Estimates for ideal, clean interfaces

hexagonal Sm(0001) on trigonal AgScSe2(10-10) was studied in ML-r2SCAN+rVV10 (remark: this method failed a lab check: work of separation), where its work of separation equals 2.14 J/m².
Within ML-r2SCAN+rVV10, a Tl(0001)/rock salt-type VN(001) stack (remark: this method has passed no lab check, and failed one on pairs that react) is found to have a work of separation of 0.89 J/m².
Within ML-r2SCAN+rVV10, a Ni(001)/FeB-type ZrSi(111) stack (remark: this method has passed no lab check, and failed one on pairs that react) is found to have a work of separation of 4.13 J/m².
P63/mcm Nb5N6(10-10) on I4/mmm TiGa3(112) was studied in ML-r2SCAN+rVV10, where its work of separation equals 3.13 J/m².
Within ML-r2SCAN+rVV10, cubic CoSi(111) on rhombohedral CsICl2(01-12) (remark: this method failed a lab check: work of separation) is found to have a work of separation of 1.3 J/m².
Within ML-r2SCAN+rVV10, bcc Na(110) on hexagonal K3As(0001) (remark: this method failed a lab check: work of separation) is found to have a work of separation of 0.33 J/m².
Within ML-r2SCAN+rVV10, bcc Ta(110) on perovskite Ti3AlC(110) is found to have a work of separation of 4.62 J/m².
tetragonal V8N(100) on hexagonal MnBi(10-10) was studied in ML-r2SCAN+rVV10, where its work of separation equals 2.92 J/m².
Within ML-r2SCAN+rVV10, tetragonal HfO2(100) on hexagonal Na3As(0001) is found to have a work of separation of 0.77 J/m².
monoclinic TaON(100) on chalcopyrite CuBS2(101) was studied in ML-r2SCAN+rVV10, where its work of separation equals 0.77 J/m².
P63/mmc Os(10-11) on Fddd TiGe2(001) was studied in ML-r2SCAN+rVV10, where its work of separation equals 5.15 J/m².
Fm-3m CaF2(110) on Fddd Sc2Se3(001) was studied in ML-r2SCAN+rVV10, where its work of separation equals 0.84 J/m².
orthorhombic ScGe(010) on cubic SrTiO3(100) was studied in ML-r2SCAN+rVV10 (remark: this method failed a lab check: work of separation), where its work of separation equals 2.5 J/m².
cubic ZnSe2(110) on trigonal TiS2(0001) was studied in ML-r2SCAN+rVV10, where its work of separation equals 0.28 J/m².
P63/mmc Co(0001) on Pbcn Mo2C(010) was studied in ML-r2SCAN+rVV10, where its work of separation equals 4.32 J/m².
Within ML-r2SCAN+rVV10, Os(0001) on Sn-ended SrSnO3(010) (orthorhombic perovskite structure) (remark: this method failed a lab check: a work of adhesion's change between two substrates) is found to have a work of separation of 2.35 J/m².
tetragonal Ta5Ge3(110) on trigonal La2O2Se(0001) was studied in ML-r2SCAN+rVV10 (remark: this method failed a lab check: work of separation), where its work of separation equals 2.1 J/m².
cubic ScSe(100) on cubic LuMg(100) was studied in ML-r2SCAN+rVV10, where its work of separation equals 1.95 J/m².
hexagonal Ru7B3(11-20) on triclinic Te3SeO8(001) was studied in ML-r2SCAN+rVV10 (remark: this method failed a lab check: work of separation), where its work of separation equals 1.56 J/m².
P-421m BaSe3(100) on P-6m2 InSe(0001) was studied in ML-r2SCAN+rVV10, where its work of separation equals 0.27 J/m².
cubic HoTl(110) on tetragonal Na2HgO2(110) was studied in ML-r2SCAN+rVV10 (remark: this method failed a lab check: work of separation), where its work of separation equals 1.87 J/m².
hexagonal BN(0001) on corundum-type Mg4Nb2O9(0001) was studied in ML-r2SCAN+rVV10, where its work of separation equals 0.48 J/m².
AlB2-type YSi2(10-11) on InSe(0001) (P-6m2) was studied in ML-r2SCAN+rVV10 (remark: this method failed a lab check: work of separation), where its work of separation equals 0.32 J/m².
tetragonal MnPd(001) on orthorhombic LaAsTe(001) was studied in ML-r2SCAN+rVV10 (remark: this method failed a lab check: work of separation), where its work of separation equals 1.8 J/m².
fcc Cu(100) on trigonal BaMg2Bi2(0001) was studied in ML-r2SCAN+rVV10 (remark: this method failed a lab check: work of separation), where its work of separation equals 1.56 J/m².
tetragonal TiAl(101) on cubic ZnS(110) was studied in ML-r2SCAN+rVV10 (remark: this method failed a lab check: work of separation), where its work of separation equals 1.56 J/m².
Within ML-r2SCAN+rVV10, paraelectric BaAl2O4(0001) on orthorhombic YFeO3(110) is found to have a work of separation of 2.28 J/m².
Within ML-r2SCAN+rVV10, α-CdP2(110) on orthorhombic MgGeN2(010) is found to have a work of separation of 0.8 J/m².
Within ML-r2SCAN+rVV10, CsCl-type YbPd(110) on rutile IrO2(110) is found to have a work of separation of 2.93 J/m².
Within ML-r2SCAN+rVV10, R-3m CuFeO2(01-12) on R-3m CuRhO2(01-12) is found to have a work of separation of 2.52 J/m².
cubic Ir(111) on hexagonal Zr5Ge3(0001) was studied in ML-r2SCAN+rVV10, where its work of separation equals 4.22 J/m².
Within ML-r2SCAN+rVV10, Pa-3 SrN2O6(100) on I41/a BaWO4(112) is found to have a work of separation of 0.77 J/m².